Estimates, from a fitted model

compound | ML-estimated c lattice parameter [Å]
GdPrAu7 (P63/mmc) = 7.49
CaFe2Ge2 (I4/mmm) = 11.18
Ag0.72Sn0.28 (P63/mmc) = 7.14
ZrCl6O4 (P42/ncm) = 8.17
AgNb(GeO3)3 (P-6c2) = 9.78
Sc2Nb12As7 (P-6) = 3.735
Sr3In2 (R-3) = 17.10
Cd2GeAu (P63/mmc) = 8.23